Surrogate-model predictions (not calculations):

ML-r²SCAN+D3 gives As30Si14Se56 glass (remark: a learned potential made the glass) an estimated gap without tail states of 1.92 eV. ML-RPBE predicts that the (001) surface of Sr2Ti2Ni4Te4Se3 (space group P21) has an adsorption energy of CO by RPBE of -0.87 eV. ML-r²SCAN+rVV10 predicts that bilayer SiTe (remark: this method failed a lab check) has a work of separation of 0.300 J/m². ML-r²SCAN with HSE06 band edges gives the c-BN(001)/Pd2B interface (remark: this method failed a lab check) an electron barrier of 2.98 eV. ML-HSE06 hybrid DFT predicts that Hf5In7Ga7Bi15 (space group I-42d, tetragonal) has an estimated band gap of 0.00 eV. ML-r²SCAN with HSE06 band edges predicts that the Ge(110)/ScRh3 interface (remark: this method failed a lab check) has an electron barrier of 0.56 eV. ML-r²SCAN+rVV10 predicts that 2L-CrI3 (remark: this method failed a lab check) has a work of separation of 0.212 J/m². an ML model of a dielectric-dependent hybrid + spin-orbit coupling gives the β-Ga1.5Al0.5O3–β-In0.5Al0.5GaO3 heterointerface, (010) orientation, at the in-plane lattice constant of β-Al0.75In0.25GaO3 (remark: this method failed a lab check) an electron barrier from the first layer into the second of -0.59 eV. ML-r²SCAN+rVV10 gives Si0.39Y0.36Al0.25O0.727N0.645 glass (remark: a learned potential made the glass) a Young's modulus of 139 GPa. ML-r²SCAN with HSE06 band edges gives interstitial S in LiHoCdP2 (space group P3m1) (in the growth that favours it most) (remark: further charges may be stable) a formation energy with Fermi level in mid gap of 2.71 eV. ML-r2SCAN meta-GGA predicts that FrHoBeF6 (space group P21/m, monoclinic) (temperature: 300 K) has an isotopically pure lattice thermal conductivity of 1.27 W/(m K). ML-r²SCAN, quasi-harmonic to first order predicts that Li8Al4Zn2Sn3Au2 (space group Cmcm, orthorhombic) has a mean linear thermal expansion at 300 K by r2SCAN of 22.1 10⁻⁶/K. ML-r2SCAN meta-GGA gives Sb2RhNi (space group P4/mmm, tetragonal) a plasma frequency of 5.63 eV. ML-r2SCAN meta-GGA predicts that Bi3S4Br (space group R3m, rhombohedral) (remark: without LO-TO splitting) has a highest zone-center phonon frequency of 281 cm⁻¹. ML-r2SCAN meta-GGA gives Fe8IrPt7 (space group Cm) a plasma frequency of 4.27 eV. ML-r2SCAN meta-GGA gives KRbSi6SnO15 (space group P63mc, hexagonal) an electronic permittivity by r2SCAN of 2.48.